Surrogate-model predictions

Formula, Theory, Remark, Result
orthorhombic Nb2C(100) with an orthorhombic Ta5B6(010) overlayer, surrogate r2SCAN+rVV10, -, work of interfacial separation 4.4 J/m²
Im-3m Li(110) on I4/mcm CoSn2(110), surrogate r2SCAN+rVV10, -, work of interfacial separation 1.8 J/m²
orthorhombic ZnSiN2(010) with an orthorhombic NiSi(001) overlayer, surrogate r2SCAN+rVV10, this method failed a lab check: work of separation, work of interfacial separation 2.7 J/m²
zircon-type CaCrO4(101) with a hexagonal Cd(10-10) overlayer, surrogate r2SCAN+rVV10, this method failed a lab check: work of separation, work of interfacial separation 0.6 J/m²
tetragonal PrSF(001) with an orthorhombic Cu2SnTe3(010) overlayer, surrogate r2SCAN+rVV10, this method failed a lab check: work of separation, work of interfacial separation 0.3 J/m²
Im-3m Cs(111) on I4/mmm In(101), surrogate r2SCAN+rVV10, -, work of interfacial separation 0.7 J/m²
AlB2-type ThNi2(10-11) with an orthorhombic Ni3B(011) overlayer, surrogate r2SCAN+rVV10, -, work of interfacial separation 3.9 J/m²
Ru(0001)/fluorite-structured PbF2(110), surrogate r2SCAN+rVV10, this method failed a lab check: a work of adhesion's change between two substrates, work of separation (WoS) 0.9 J/m²
hexagonal PtSn(10-11) with an orthorhombic ZrGe2(010) overlayer, surrogate r2SCAN+rVV10, -, work of interfacial separation 2.6 J/m²
trigonal SrMg2Sb2(0001) with a tetragonal Ta4N5(100) overlayer, surrogate r2SCAN+rVV10, this method failed a lab check: work of separation, work of interfacial separation 1.3 J/m²
rhombohedral TlBiS2(10-11) with a tetragonal K2PdCl4(111) overlayer, surrogate r2SCAN+rVV10, -, work of interfacial separation 0.4 J/m²
CrSi2-type TaGe2(0001) with a cubic YB6(111) overlayer, surrogate r2SCAN+rVV10, -, work of interfacial separation 2.4 J/m²